Estimates, from a fitted model

For each compound: ML-estimated energy gap [eV]; ML-estimated static dielectric constant; ML-estimated polycrystalline bulk modulus [gigapascals]
ZnAs₁.₉₈Sb₀.₀₂ = 1.02 14 56
dipotassium diselenide = 1.70 6.5 18.3
Ca₂ZnSbP = 0.99 16 49.6
Ba₃Gd₂(PSe₄)₄ = 2.28 12 30.3
Li₀.₂₈Ag₀.₇₂GaSe₂ = 2.01 10 48.8
Cu2Ga0.99Al0.01BS4 = 3.21 9 111
strontium manganese pyrophosphate = 5.57 9 64
MgSb = 0.73 23 42.1